Learned estimates of DFT results for known or invented materials (not first-principles results).

According to ML-r2SCAN+U, CaMn2ZrO6 (calcium manganese zirconium oxide) [#146] has a largest atomic moment of 3.88 μB.